These calculated values have been blurred a little, so none is exact

Hf hopping between interstitial positions in silica in P3221 (α-quartz, charge state +4) was studied in approximate DFT (r2SCAN) (remark: r2SCAN's barrier changed by +0.37 eV from the smaller supercell to the larger, so it may not be converged in the cell's size), where its migration barrier (along [0 0 1]) equals 1.1 eV. Zr hopping between interstitial positions in boron nitride in F-43m (zinc-blende, charge state +4) was studied in approximate DFT (r2SCAN) (remark: In r2SCAN a form with the displaced host atom further from the guest, or the host further rearranged, lies up to 0.6 eV below the lowest compact form), where its migration barrier (in all three dimensions) equals 3.18 eV. Sn hopping between interstitial positions in indium(III) oxide in Ia-3 (bixbyite, charge state +4) was studied in approximate DFT (r2SCAN) (remark: In r2SCAN a form with the displaced host atom further from the guest, or the host further rearranged, lies up to 0.9 eV below the lowest compact form; The r2SCAN search in 320 sites also met a path whose top is at only about 1.4 eV; The lowest form's or the saddle's largest moves, in the smaller cell and then in HSE06, add up to over 0.8 Å, so HSE06's value is less sure), where its migration barrier (in all three dimensions) equals 1.86 eV. Ru hopping between interstitial positions in aluminum nitride in P63mc (wurtzite, charge state +1, unpaired electrons: 1) was studied in approximate hybrid DFT (HSE06) (remark: r2SCAN's barrier changed by +0.38 eV from the smaller supercell to the larger, so it may not be converged in the cell's size; The lowest form's or the saddle's largest moves, in the smaller cell and then in HSE06, add up to over 0.8 Å, so HSE06's value is less sure), where its migration barrier (within the (0 0 1) plane) equals 1.72 eV.